Calculated results with some random noise added

## monoclinic HfO2, complex of a Mg atom occupying a Hf site and a Ta_Hf substitution
approximate HSE06 results
remark: the host may rearrange around Mg_Hf–Ta_Hf(+1)
+1/-1 thermodynamic level (from VBM): 1.24 eV